A fitted model's guesses (not simulated directly).

## Zn8Al3CrO8N4 (R-3m)
ML-DFT (r2SCAN) results
formation energy: -1.58 eV per atom

## PdRa2O4 (I4/mmm)
ML-SCAN results
formation energy: -1.85 eV per atom

## SnMgGe2O6 (Cm)
ML-DFT (r2SCAN) results
formation energy: -1.92 eV per atom

## Sr2CuLa4Ga3 (P-4m2)
ML-DFT (r2SCAN) results
formation energy: -0.37 eV per atom